Calculated results with some random noise added

Crystal & Symmetry & System & Theory & Remark & Ec − ε(-/3-) [eV] \\
\hline
monoclinic hafnium oxide & P21/c, monoclinic & lithium interstitial adjacent to a barium dopant on a hafnium site & approximate HSE06 & at or just beyond a band edge in HSE06 & 0.25 \\